Machine-learning estimates, not calculations

At the ML-HSE level, a Cu–Fe defect pair (Cu_{i}–Fe_{i}) in monoclinic HfO2 (space group P2_1/c, #14) (remark: shallow levels aren't counted) shows a transition level above valence band (+1/-1) of 4.77 eV.